Estimates for ideal, clean interfaces

According to ML-predicted r2SCAN+rVV10, Fm-3m ThSe(100) on P4/nmm BaZrN2(001) (remark: this method failed a lab check: work of separation) has a work of separation of 1.21 J/m².
According to ML-predicted r2SCAN+rVV10, ZnTe(110) [F-43m] grown on As2SO6(001) [P21212] has a work of separation of 0.23 J/m².
According to ML-predicted r2SCAN+rVV10, Ta4N5(100) [I4/m] grown on BaZnO2(10-10) [P3121] (remark: this method failed a lab check: work of separation) has a work of separation of 2.22 J/m².
According to ML-predicted r2SCAN+rVV10, Zr2Ni(101) [I4/mcm] grown on CdCN2(01-12) [R-3m] (remark: this method failed a lab check: work of separation) has a work of separation of 2.15 J/m².
At the ML-predicted r2SCAN+rVV10 level, HfSi2(010) [Cmcm] grown on NiAs(10-10) [P63/mmc] shows a work of separation of 2.7 J/m².
At the ML-predicted r2SCAN+rVV10 level, the Ti-terminated TiB2(0001)/Hf(0001) interface (remark: this method has passed no lab check, and failed one on pairs that react) shows a work of separation of 4.44 J/m².
At the ML-predicted r2SCAN+rVV10 level, RbHoS2(0001) [R-3m] grown on La2O3(0001) [P-3m1] shows a work of separation of 0.22 J/m².
At the ML-predicted r2SCAN+rVV10 level, Pt(100) [Fm-3m] grown on ZnAl2Se4(100) [I-4] (remark: this method failed a lab check: work of separation) shows a work of separation of 2.08 J/m².
According to ML-predicted r2SCAN+rVV10, CaS(100) [Fm-3m] grown on LaOS(201) [Cmce] has a work of separation of 0.78 J/m².
At the ML-predicted r2SCAN+rVV10 level, CuTe(001) [Pmmn] grown on MgSiAs2(110) [I-42d] (remark: this method failed a lab check: work of separation) shows a work of separation of 0.19 J/m².
According to ML-predicted r2SCAN+rVV10, ScB12(100) [Fm-3m] grown on Pt(100) [Fm-3m] has a work of separation of 4.8 J/m².
At the ML-predicted r2SCAN+rVV10 level, Co(100) [Fm-3m] grown on AgInTe2(110) [I-42d] (remark: this method failed a lab check: work of separation) shows a work of separation of 1.91 J/m².
At the ML-predicted r2SCAN+rVV10 level, Cmcm ScGe(001) on Pmmn Cu3Al(100) shows a work of separation of 2.13 J/m².
According to ML-predicted r2SCAN+rVV10, P63/mmc Cr2AlC(10-10) on Pm-3m BaSnO3(110) (remark: this method failed a lab check: work of separation) has a work of separation of 1.88 J/m².
At the ML-predicted r2SCAN+rVV10 level, the TiSi(210)/Hf(0001) interface (remark: this method has passed no lab check, and failed one on pairs that react) shows a work of separation of 3.5 J/m².
At the ML-predicted r2SCAN+rVV10 level, Cmmm Nb5B6(010) on Fm-3m NaBr(110) (remark: this method failed a lab check: work of separation) shows a work of separation of 0.82 J/m².
At the ML-predicted r2SCAN+rVV10 level, Pmmn Cu3Sn(001) on I-42d CdSiAs2(110) (remark: this method failed a lab check: work of separation) shows a work of separation of 1.15 J/m².
At the ML-predicted r2SCAN+rVV10 level, Ti2O3(01-12) [R-3c] grown on MoN(11-20) [P63mc] shows a work of separation of 3.26 J/m².
At the ML-predicted r2SCAN+rVV10 level, CuInSe2(110) [I-42d] grown on Ca3PN(110) [Pm-3m] shows a work of separation of 1.02 J/m².
At the ML-predicted r2SCAN+rVV10 level, the AlN(11−20)/AgMg(110) interface (remark: this method failed its lab check) shows a work of separation of 1.28 J/m².
According to ML-predicted r2SCAN+rVV10, NbO(100) [Pm-3m] grown on TiS2(0001) [P-3m1] (remark: this method failed a lab check: work of separation) has a work of separation of 2.23 J/m².
According to ML-predicted r2SCAN+rVV10, ZnGeP2(110) [I-42d] grown on Sc2S3(001) [Fddd] has a work of separation of 1.18 J/m².
At the ML-predicted r2SCAN+rVV10 level, Ta3B2(100) [P4/mbm] grown on WP2(010) [Cmc21] shows a work of separation of 3.75 J/m².
According to ML-predicted r2SCAN+rVV10, the HfGeO4(112)/In(101) interface (remark: this method failed a lab check: a work of adhesion's change between two substrates) has a work of separation of 1.22 J/m².
According to ML-predicted r2SCAN+rVV10, Nb3Pt(100) [Pm-3n] grown on TaSb2(001) [C2/m] has a work of separation of 3.83 J/m².
At the ML-predicted r2SCAN+rVV10 level, V(110) [Im-3m] grown on PtO2(110) [Pnnm] (remark: this method failed a lab check: work of separation) shows a work of separation of 6.03 J/m².
According to ML-predicted r2SCAN+rVV10, P21/m HfTe3(001) on Fm-3m CaS(100) (remark: this method failed a lab check: work of separation) has a work of separation of 0.42 J/m².
At the ML-predicted r2SCAN+rVV10 level, Tc(10-10) [P63/mmc] grown on LiPb(11-20) [R-3m] shows a work of separation of 2.25 J/m².
According to ML-predicted r2SCAN+rVV10, MgAg(111) [Pm-3m] grown on AcH2(111) [Fm-3m] has a work of separation of 1.39 J/m².
At the ML-predicted r2SCAN+rVV10 level, Ga(100) [Cmce] grown on Ta2B(101) [I4/mcm] shows a work of separation of 3.53 J/m².
At the ML-predicted r2SCAN+rVV10 level, HoRh(110) [Pm-3m] grown on K3AuO(110) [Pm-3m] (remark: this method failed a lab check: work of separation) shows a work of separation of 0.88 J/m².
According to ML-predicted r2SCAN+rVV10, Ti2InN(0001) [P63/mmc] grown on IrSi(011) [Pnma] has a work of separation of 4.79 J/m².